A fitted model's guesses for possibly hypothetical materials (not simulated directly).

Within ML-r²SCAN, Au₂La₆Pt₂₁Rh₃Se in R-3 is found to have a least unscreened plasma energy over polarisations of 1.92 eV.